non-crystalline Al–Si–Zn–Ta–O–N (17.4 at.% Al, 13.8 at.% Si, 6.3 at.% Zn, 2 at.% Ta, 51.4 at.% O and 9.1 at.% N) was studied in ML-r2SCAN with HSE06's shift (remark: a learned potential made the glass; this method failed a lab check), where its estimated Tauc-plot optical bandgap equals 4.80 eV.